Estimates, from a fitted model

For each compound: ML-estimated band gap [electronvolts]; ML-estimated formation enthalpy per atom [eV/atom]
Cd0.23Hg0.5Se0.5S0.77 (P6_3mc) | 1.7 -0.27
Al9B4Mo2O26Rb | 3.6 -2.9
CeFO4W | 3.0 -3.2
P3PbS6Tl | 2.1 -0.35
TiBr3.68O0.32 | 2.7 -1.4
ordered CuTe0.5S1.5 | 1.3 -0.19
BiI0.06Br0.94 | 0.31 -0.50
Al2Ir4Si4Sr | 0.42 -0.8